Surrogate-model predictions

compound; theory; remark; work of separation [J/m²]
cubic ScSb(100) grown on stannite Cu₂CdSnTe₄(001); estimated r²SCAN+rVV10; this method failed a lab check: work of separation; 0.6
rhombohedral Ni₃S₂(011̄2) grown on rhombohedral Ni₃Se₂(112̄0); estimated r²SCAN+rVV10; -; 2.9